Surrogate-model predictions

With surrogate HSE06, we obtain for a nearest-neighbor pair of a potassium interstitial and hafnium replacing a carbon atom in 4H-SiC [P63mc] a charge-conserving binding energy for Hf_C(+1) + K_i(+1) → Hf_C–K_i(+2) of 0.12 eV. Calculations on a nearest-neighbor pair of interstitial manganese and boron in place of one hafnium atom in HfO2 [Pca21] with ML-HSE06 (remark: shallow levels aren't counted) yield a -2/-3 thermodynamic level (from VBM) of 5.47 eV. With ML-predicted HSE06, we obtain for the +2 state of diffusing Co interstitials in wurtzite AlN a rate-limiting migration barrier of 1.67 eV. With ML-estimated HSE06, we obtain for O replacing an Al atom next to Y on the Al site in alpha-Al2O3 [R-3c] (remark: shallow levels aren't counted) a ε(-2/-3) above the valence band maximum of 5.31 eV.